Estimates, from a fitted model

Columns: ML-estimated band gap [eV]; ML-estimated enthalpy of formation ΔH_f [eV per atom]
Zn2NiO4: 1.48 -1.39
Ga1.5Sb0.5Se0.15: 0.70 -0.15
NdCd3P3: 0.81 -0.61
AlFeS4Zn: 1.93 -1.00
Al0.9Ga0.1As0.75Sb0.25: 1.73 -0.48
BaNb2V2O11: 2.09 -2.80
K2SrSnS4: 3.19 -1.43
La2CdO4: 3.93 -3.02
ZnFeBrO2 (P21/m, no. 11): 2.21 -1.51
MgGeAs2: 1.49 -0.34
Cs1.6Rb2.4CuSb2Cl12: 1.37 -1.52
Li3AlAs3F21: 7.65 -2.75
AuI3: 1.00 -0.06
NaNbS2O7: 3.52 -1.94
Mg0.43Sn0.57Se0.6Te0.4: 1.01 -0.74
Al0.64Ga0.36P: 2.42 -0.70